Machine-learning estimates, not calculations

At the ML-predicted r2SCAN+rVV10 level, hexagonal zirconium diboride (10-11) on tetragonal hafnium dihydride (101) shows a work of separation W_sep of 3.15 J m-2.
According to ML-predicted r2SCAN+rVV10, RuAl(110) on TiB(101) (FeB structure) (remark: this method has passed no lab check, and failed one on pairs that react) has a work of separation W_sep of 4.02 J m-2.
At the ML-predicted r2SCAN+rVV10 level, C2/m Ni3Sn4(100) on Pbam Ru5Si3(010) shows a work of separation W_sep of 3.65 J m-2.
At the ML-predicted r2SCAN+rVV10 level, monoclinic zirconium triselenide (001) on chalcopyrite silver indium telluride (110) shows a work of separation W_sep of 0.23 J m-2.
At the ML-predicted r2SCAN+rVV10 level, tetragonal yttrium phosphate (100) on tetragonal SrAu2O4 (112) shows a work of separation W_sep of 0.59 J m-2.
According to ML-predicted r2SCAN+rVV10, trigonal hafnium ditelluride (0001) on C15 YNi2 (111) has a work of separation W_sep of 1.71 J m-2.
According to ML-predicted r2SCAN+rVV10, orthorhombic Na2PtO2 (011) on cubic SnF3 (111) has a work of separation W_sep of 1.2 J m-2.
At the ML-predicted r2SCAN+rVV10 level, Pd(111) on Ga-ended Ti2GaC(0001) (211 MAX structure) (remark: this method has passed no lab check, and failed one on pairs that react) shows a work of separation W_sep of 4.27 J m-2.
At the ML-predicted r2SCAN+rVV10 level, La(111) on LiGaO2(100) (β-NaFeO2 structure) (remark: this method failed a lab check: a work of adhesion's change between two substrates) shows a work of separation W_sep of 2.43 J m-2.
According to ML-predicted r2SCAN+rVV10, orthorhombic platinum digermanide (110) on α2-Ti3Al (10-10) has a work of separation W_sep of 3.43 J m-2.
According to ML-predicted r2SCAN+rVV10, cubic YIr2 (110) on cubic lithium antimonide (110) (remark: this method failed a lab check: work of separation) has a work of separation W_sep of 2.31 J m-2.
According to ML-predicted r2SCAN+rVV10, cubic MgPd (110) on titanium dioxide (110) [P42/mnm] (remark: this method failed a lab check: work of separation) has a work of separation W_sep of 1.4 J m-2.
At the ML-predicted r2SCAN+rVV10 level, aluminum (001) on a magnesium titanate (10−14) substrate (remark: this method failed a lab check: a work of adhesion's change between two substrates) shows a work of separation W_sep of 1 J m-2.
According to ML-predicted r2SCAN+rVV10, Fm-3m Au(111) on Fmmm Cs2P3(100) (remark: this method failed a lab check: work of separation) has a work of separation W_sep of 0.79 J m-2.
According to ML-predicted r2SCAN+rVV10, Pt3Sn (111) on a rutile-type germanium dioxide (110) substrate (remark: this method failed a lab check: a work of adhesion's change between two substrates) has a work of separation W_sep of 0.86 J m-2.
According to ML-predicted r2SCAN+rVV10, tetragonal NbPd3 (101) on cubic indium arsenide (110) (remark: this method failed a lab check: work of separation) has a work of separation W_sep of 2.5 J m-2.
According to ML-predicted r2SCAN+rVV10, tetragonal TaMoN (001) on tetragonal copper gallium sulfide (103) (remark: this method failed a lab check: work of separation) has a work of separation W_sep of 1.36 J m-2.
At the ML-predicted r2SCAN+rVV10 level, post-perovskite CaPtO3 (110) on cubic cesium hexachloroplatinate (110) shows a work of separation W_sep of 0.78 J m-2.
According to ML-predicted r2SCAN+rVV10, tetragonal Hf2Ge (101) on trigonal Ag2BaS2 (10-11) (remark: this method failed a lab check: work of separation) has a work of separation W_sep of 1.6 J m-2.
According to ML-predicted r2SCAN+rVV10, Fd-3m YPt2(111) on Pa-3 PdSb2(111) has a work of separation W_sep of 2.78 J m-2.
At the ML-predicted r2SCAN+rVV10 level, Fm-3m Pt(111) on Fd-3m HfW2(100) shows a work of separation W_sep of 6.4 J m-2.
At the ML-predicted r2SCAN+rVV10 level, P63/mmc Hf2S(10-12) on Fm-3m HfC(100) shows a work of separation W_sep of 3.21 J m-2.
At the ML-predicted r2SCAN+rVV10 level, hafnium (0001) on a barium oxide (001) substrate (remark: this method failed a lab check: a work of adhesion's change between two substrates) shows a work of separation W_sep of 1.46 J m-2.
According to ML-predicted r2SCAN+rVV10, hexagonal Zr5Ge3 (10-10) on orthorhombic AlInN2 (010) [wurtzite (10-10)] (remark: this method failed a lab check: work of separation) has a work of separation W_sep of 3.13 J m-2.
According to ML-predicted r2SCAN+rVV10, hexagonal Nb3Se4 (10-10) on tetragonal potassium tetrachloroplatinate (001) (remark: this method failed a lab check: work of separation) has a work of separation W_sep of 0.81 J m-2.
At the ML-predicted r2SCAN+rVV10 level, monoclinic titanium trisulfide (001) on tetragonal tin dioxide (101) shows a work of separation W_sep of 0.36 J m-2.
According to ML-predicted r2SCAN+rVV10, Fm-3m KCl(100) on Pa-3 MgSe2(110) has a work of separation W_sep of 0.35 J m-2.
At the ML-predicted r2SCAN+rVV10 level, δ-NbN (100) on hexagonal nickel antimonide (10-11) shows a work of separation W_sep of 2.11 J m-2.
According to ML-predicted r2SCAN+rVV10, P63/mmc NiSb(10-10) on Pnma IrSi(011) has a work of separation W_sep of 1.68 J m-2.
At the ML-predicted r2SCAN+rVV10 level, Fd-3m LaRu2(100) on Fm-3m Al(110) shows a work of separation W_sep of 3.73 J m-2.
According to ML-predicted r2SCAN+rVV10, Fm-3m Au(110) on Fm-3m CeO2(110) (remark: this method failed a lab check: work of separation) has a work of separation W_sep of 0.95 J m-2.
According to ML-predicted r2SCAN+rVV10, tetragonal zirconium monosulfide (001) on hexagonal zinc sulfide (10-10) (remark: this method failed a lab check: work of separation) has a work of separation W_sep of 0.52 J m-2.